At the ML model of a learned potential level, melt-quenched amorphous La-Ta-O (cation ratio La:Ta = 69:31) shows a density of 6.1 g/cm³. At the ML model of a learned potential level, melt-quenched amorphous S-Si-Sb (42 at.% Si and 9 at.% Sb, balance S) shows a density of 2.3 g/cm³.